These calculated values have been blurred a little, so none is exact

Compound & Space group & Case & Method & Remark & Result \\
\hline
MgO & Fm-3m & interstitial Na diffusion, rock-salt, charge +1 & approximate HSE06 & - & migration barrier (in all three dimensions) 0.35 eV \\
In2O3 & Ia-3 & migration of interstitial Sb, bixbyite, charge +5 & approximate HSE06 & In r2SCAN a form with the displaced host atom further from the guest, or the host further rearranged, lies up to 1.4 eV below the lowest compact form & migration barrier (in all three dimensions) 1.18 eV \\
Cu2O & - & interstitial Ni carrying total charge 0, cuprite & approximate HSE06 & At the highest saddle the closed shell isn't the lowest electronic state & migration enthalpy (in all three dimensions) 1.29 eV \\
GaN & P63mc & Ag on interstitial sites with charge +1, wurtzite & approximate r2SCAN & - & migration barrier (within the (0 0 1) plane) 0.38 eV \\
CoSi2 & Fm-3m & interstitially diffusing O, fluorite-type & approximate r2SCAN & - & long-range migration barrier (in all three dimensions) 1.27 eV \\
BN & - & interstitial O atoms in charge state 0, hexagonal & approximate r2SCAN & - & kinetic barrier to long-range diffusion (within the (0 0 1) plane) 0.15 eV \\
rutile SnO2 & - & interstitial Ta atom [+3] & approximate r2SCAN & At the lowest form or the saddle a carrier is only weakly bound, and spreads over much of the supercell & rate-limiting migration barrier (within the (0 0 1) plane) 1.89 eV \\
Al2O3 & R-3c & Au_i^-1, corundum & approximate r2SCAN & In r2SCAN a form with the displaced host atom further from the guest, or the host further rearranged, lies up to 0.1 eV below the lowest compact form & migration barrier (in all three dimensions) 0.9 eV \\
rock-salt ZrN & - & In substituting Zr and migrating via a Zr vacancy & approximate r2SCAN & - & energy barrier for diffusion (excluding formation) (in all three dimensions) 4.77 eV \\
bixbyite Sc2O3 & - & interstitial W atom in charge state +2, unpaired electrons: 2 & approximate r2SCAN & - & migration energy (in all three dimensions) 2.31 eV \\
SrTiO3 & - & substitutional N on the O sublattice diffusing with a O vacancy, q = +1, tetragonal & approximate r2SCAN & The test that the top is a first-order saddle didn't settle & migration enthalpy (in all three dimensions) 1.23 eV \\
AlN & - & Mn in interstitial configuration, q = +2, wurtzite, unpaired electrons: 5 & approximate r2SCAN & - & long-range migration barrier (within the (0 0 1) plane) 1.4 eV \\
zinc-blende ZnTe & - & Cl_Te–V_Te pair carrying total charge +3 & approximate r2SCAN & The guest and the vacancy have formal charges of one sign, so they may repel, and be kept together only by the definition; The lowest form's or the saddle's largest moves, in the smaller cell and then in HSE06, add up to over 0.8 Å, so HSE06's value is less sure & diffusion barrier (in all three dimensions) 0.77 eV \\
SiGe & - & Li atom at an interstitial site with charge +1, ordered zinc-blende & approximate r2SCAN & - & migration barrier (in all three dimensions) 0.69 eV \\
Y3Al5O12 & Ia-3d & La interstitial [+3], garnet & approximate HSE06 & r2SCAN's barrier changed by -0.34 eV from the smaller supercell to the larger, so it may not be converged in the cell's size; In r2SCAN a form with the displaced host atom further from the guest, or the host further rearranged, lies up to 0.4 eV below the lowest compact form & diffusion barrier (in all three dimensions) 2.17 eV \\
ZrSiO4 & I41/amd & Mo(i) carrying total charge +2, zircon-type, unpaired electrons: 2 & approximate r2SCAN & - & hopping barrier for long-range diffusion (along [0 0 1]) 1.05 eV \\
NiSi2 & - & Zr_Ni + V_Ni complex, fluorite-type & approximate r2SCAN & In r2SCAN the search met a form with two or more host atoms on other elements' sites, 2.4 eV under the path's top; The r2SCAN search in 96 sites also met a path whose top is at only about 3.2 eV & diffusion barrier (at least along [0 1 1]) 3.47 eV \\
CdTe & F-43m & mobile interstitial Na with charge +1, zinc-blende & approximate HSE06 & - & migration barrier (in all three dimensions) 0.36 eV \\
hexagonal La2O3 & - & interstitial Zr atoms [+4] & approximate r2SCAN & - & long-range migration barrier (within the (0 0 1) plane) 1.29 eV \\
anatase TiO2 & - & diffusing C interstitials in the +4 charge state & approximate r2SCAN & - & migration barrier (in all three dimensions) 1.76 eV \\
bixbyite Y2O3 & - & Ca in interstitial configuration [+2] & approximate r2SCAN & - & rate-limiting migration barrier (in all three dimensions) 1.5 eV \\